Estimates, from a fitted model

Columns: ML-estimated atomic volume [Å³]; ML-estimated thermal conductivity [W/(cm K)]
La3Os29Si4Ga10 | 15.28 0.072
C4H8F4SPd | 10.69 0.0162
Ga₃InNi₃ | 14.48 0.52
As₂Sr₂Yb | 29.1 0.0165
RbScSe₂ | 27.2 0.0199
Sr2H6N4ClO4 (C2) | 11.52 0.0122
HoPS₃ | 21.7 0.0136
Br₆FeHf | 29.2 0.0093
ClCu₂O₄P | 13.01 0.0314
Ti₃.₉₆Se₀.₀₄O₇ | 10.68 0.0295
F₇FeNaYb | 13.53 0.0219
F₂H₆OPbSTe₂ | 15.81 0.0069
LiCuAs3O9 (P212121) | 11.85 0.0364
LiH₃C₃BrN₃O₃ | 12.22 0.0164
GaNZr₂ | 15.78 0.228
monoclinic BiH₁₂C₆Se₂Br₃ (P2₁/c) | 14.31 0.0158